{"compound": "bilayer SeP", "method": "ML-r²SCAN+rVV10", "remark": "this method failed a lab check", "work of separation [J m-2]": 0.26}
{"compound": "BL SbBi₂Te₃", "method": "ML-r²SCAN+rVV10", "remark": "this method failed a lab check", "work of separation [J m-2]": 0.32}
{"compound": "bilayer Sr3Fe2O5Br2", "method": "ML-r²SCAN+rVV10", "remark": "this method failed a lab check", "work of separation [J m-2]": 0.32}
{"compound": "BL SrThI₆", "method": "ML-r²SCAN+rVV10", "remark": "this method failed a lab check", "work of separation [J m-2]": 0.27}
{"compound": "BL Ti₅Nb₂As₄", "method": "ML-r²SCAN+rVV10", "remark": "this method failed a lab check", "work of separation [J m-2]": 0.44}
{"compound": "BL SnTe₂S₆", "method": "ML-r²SCAN+rVV10", "remark": "this method failed a lab check", "work of separation [J m-2]": 0.27}
{"compound": "BL NiTe", "method": "ML-r²SCAN+rVV10", "remark": "this method failed a lab check", "work of separation [J m-2]": 0.61}
{"compound": "BL Nb₃SiTe₆", "method": "ML-r²SCAN+rVV10", "remark": "this method failed a lab check", "work of separation [J m-2]": 0.36}
{"compound": "BL PdPS₄", "method": "ML-r²SCAN+rVV10", "remark": "this method failed a lab check", "work of separation [J m-2]": 0.26}
{"compound": "BL In₂Te₅", "method": "ML-r²SCAN+rVV10", "remark": "this method failed a lab check", "work of separation [J m-2]": 0.28}
{"compound": "BL Pt₂SbTe₂", "method": "ML-r²SCAN+rVV10", "remark": "this method failed a lab check", "work of separation [J m-2]": 0.56}
{"compound": "BL AlO(OH)", "method": "ML-r²SCAN+rVV10", "remark": "this method failed a lab check", "work of separation [J m-2]": 0.93}
{"compound": "BL LiReO₂F₄", "method": "ML-r²SCAN+rVV10", "remark": "this method failed a lab check", "work of separation [J m-2]": 0.30}
{"compound": "bilayer CoO2H2", "method": "ML-r²SCAN+rVV10", "remark": "this method failed a lab check", "work of separation [J m-2]": 0.62}
{"compound": "BL NiHf₂N₂Se₂", "method": "ML-r²SCAN+rVV10", "remark": "this method failed a lab check", "work of separation [J m-2]": 0.35}
{"compound": "BL CdTe", "method": "ML-r²SCAN+rVV10", "remark": "this method failed a lab check", "work of separation [J m-2]": 0.27}
{"compound": "BL CuF(OH)", "method": "ML-r²SCAN+rVV10", "remark": "this method failed a lab check", "work of separation [J m-2]": 0.86}
{"compound": "bilayer SnO2", "method": "ML-r²SCAN+rVV10", "remark": "this method failed a lab check", "work of separation [J m-2]": 0.38}
{"compound": "BL Zr₂PS₂", "method": "ML-r²SCAN+rVV10", "remark": "this method failed a lab check", "work of separation [J m-2]": 0.33}
{"compound": "bilayer 1T-Ta2CS2", "method": "ML-r²SCAN+rVV10", "remark": "this method failed a lab check", "work of separation [J m-2]": 0.38}
{"compound": "BL PbCu₂Se₄", "method": "ML-r²SCAN+rVV10", "remark": "this method failed a lab check", "work of separation [J m-2]": 0.42}
{"compound": "BL TaReTe₄", "method": "ML-r²SCAN+rVV10", "remark": "this method failed a lab check", "work of separation [J m-2]": 0.35}
{"compound": "BL YOBr", "method": "ML-r²SCAN+rVV10", "remark": "this method failed a lab check", "work of separation [J m-2]": 0.24}
{"compound": "BL GePSe₃", "method": "ML-r²SCAN+rVV10", "remark": "this method failed a lab check", "work of separation [J m-2]": 0.27}
{"compound": "BL MgFe₂Se₆", "method": "ML-r²SCAN+rVV10", "remark": "this method failed a lab check", "work of separation [J m-2]": 0.39}
{"compound": "bilayer In2Se3", "method": "ML-r²SCAN+rVV10", "remark": "this method failed a lab check", "work of separation [J m-2]": 0.30}
{"compound": "bilayer SbMnTe3", "method": "ML-r²SCAN+rVV10", "remark": "this method failed a lab check", "work of separation [J m-2]": 0.36}
{"compound": "BL Mn₂PS₂", "method": "ML-r²SCAN+rVV10", "remark": "this method failed a lab check", "work of separation [J m-2]": 0.39}
{"compound": "BL MgAl₂Te₄", "method": "ML-r²SCAN+rVV10", "remark": "this method failed a lab check", "work of separation [J m-2]": 0.23}
{"compound": "bilayer Hf5P2Te4", "method": "ML-r²SCAN+rVV10", "remark": "this method failed a lab check", "work of separation [J m-2]": 0.38}
{"compound": "BL VNi₂Te₂", "method": "ML-r²SCAN+rVV10", "remark": "this method failed a lab check", "work of separation [J m-2]": 0.38}
{"compound": "BL NaVCl₆", "method": "ML-r²SCAN+rVV10", "remark": "this method failed a lab check", "work of separation [J m-2]": 0.24}